Estimated by a model fitted to DFT

Calculations on the CoSn(20-21)/FeNi(001) interface with ML-estimated r²SCAN+rVV10 yield an interfacial work of separation of 3.46 J/m^2.
With ML-estimated r²SCAN+rVV10, we obtain for Pm-3m YPt3(111) on Fm-3m K2S(111) (remark: this method failed a lab check: work of separation) an interfacial work of separation of 0.72 J/m^2.